A fitted model's guesses for known or invented materials (not first-principles results).

We ran ML-r²SCAN on TaPd₆Ag [P4/mmm] and found that its Drude plasma frequency is 4.13 eV. We ran ML-r2SCAN+rVV10 on NiMn₂S₃ [P2₁/m] and found that its E_form is -0.79 eV/atom. We ran ML-r²SCAN on Cs₄Pb₃Ge [P4̄3n] and found that its electronic dielectric constant is 7.81. When a CrB₂/Ge(110) Schottky contact is calculated with ML-r2SCAN with HSE06 band edges (remark: this method failed a lab check), the n-type barrier height is 0.50 eV.